Machine-learning estimates, not calculations

interface between In(101) and B2O3(01−11) | ML-r²SCAN+rVV10 (remark: this method failed a lab check: a work of adhesion's change between two substrates) | ideal work of separation (W_sep) 0.24 J m-2
MgB2(10-11) (P6/mmm)/TaB2(10-11) (P6/mmm) | ML-r²SCAN+rVV10 | separation work 4.42 J m-2
Y2C(10-14) (R-3m)/SrIn2O4(001) (Pnma) | ML-r²SCAN+rVV10 (remark: this method failed a lab check: work of separation) | separation work 1.78 J m-2
Co(111) (Fm-3m)/Sb2Te2Se(0001) (R-3m) | ML-r²SCAN+rVV10 (remark: this method failed a lab check: work of separation) | separation work 1.14 J m-2